Learned estimates of DFT results for materials that may not exist

At the ML-r2SCAN level, tetragonal Fe1 Ga2 Sn1 [P4̄m2] shows a Poisson coefficient of 0.271. At the ML-HSE06 level, monoclinic C₇H₄N₄O₃Zn [P2₁/c] shows an estimated direct band gap of 4.41 eV. According to ML-r2SCAN, orthorhombic Mn4 Se8 Tl1 [P222₁] has a magnitude of the spin polarization at the Fermi level of 95.4 %. According to ML-r2SCAN, monoclinic lithium orthoniobate [C2/m] has a hole polaron stabilization energy of 368 meV. According to ML-r2SCAN shifted to the HSE06 gap, Ca2OBr2 [Ibam] has an energy at which direct absorption first reaches 10 per micrometre of 6.33 eV. At the ML-r2SCAN level, orthorhombic calcium orthostannate [Fddd] shows an ionic dielectric constant of 6.3. According to ML-r2SCAN, orthorhombic calcium pyrotantalate [Cmc2₁] has a maximum piezoelectric coupling k² for the thickness mode of 3.73 %. At the ML-r2SCAN shifted to the HSE06 gap level, Nb4Zn3SiF28 [C2/m] shows an estimated E_onset − Eg of 0.047 eV. According to ML-r2SCAN, tetragonal Al2 C1 Zr5 [I4/mcm] has an ε2 at 633 nm of 17.7. According to ML-r2SCAN+rVV10 and r2SCAN, LuGeAsS [P3m1] has a largest squared electromechanical coupling factor for thickness-shear vibration of 1.1 %. At the ML-r2SCAN shifted to the HSE06 gap level, rhombohedral Np2 O8 Ru1 Tl1 [R3̄] shows a refractive index at 589 nm of 3.02. At the ML-r2SCAN level, monoclinic Cu2 Ge1 S3 Se1 Zn1 [Cm] shows a cohesive energy with SOC of 3.56 eV/atom. According to ML-r2SCAN, the neutral Y vacancy (V(Y)) in tetragonal Ge1 H2 Y2 [I4/mmm] has a ΔM_tot per vacancy of 0.002 μB. According to ML-r2SCAN+rVV10, a film of Cr(110) on B-terminated ReB₂(0001) has an equilibrium interface separation deq of 1.64 angstrom. According to ML-r2SCAN+rVV10, C16H32Sr2O9 [C2] has an estimated derivative of the smallest direct gap with respect to ln V of -1.38 eV. At the ML-HSE06 level, tetragonal Ge1 In2 Te1 [I4̄2d] shows a volume of 32.9 Å^3/atom.